# Values estimated by a neural network for materials that may not exist

[ML-HSE06] Ga2AuO3F3 [P2]: predicted SOC-corrected minimum direct gap = 3.6 eV
[ML-r2SCAN+U] CsMn2V2O7Cl [Pma2, no. 28]: density of states effective mass of holes = 10 m0
[ML-r2SCAN, against HSE06's band edges] double perovskite Ba2InSbO6, K atom occupying a Ba lattice site: energy separation between the deepest defect level and the nearest band edge = 0.5 eV
[ML-r²SCAN] Mg6Cu14BN3 [R-3m, no. 166]: width of the hyperbolic frequency range = 0.00 eV
[ML-r²SCAN] Ti2HMn [P4/mmm, no. 123]: modulus of hydrostatic compression = 118 GPa
[ML-r²SCAN] Ba3Na5Sr2Sb5 [P63/mmc, no. 194]: V/N = 34 Å3/atom
[ML-r2SCAN+U] Sc7IrRu2S9O7 [C2/m, no. 12]: single-crystal elastic constant C11 = 200 GPa
[ML-r²SCAN] SrCaAgPd [F-43m, no. 216]: abs. cross section per particle volume (small sphere in water, 700–1350 nm) = 6.7 μm²/μm³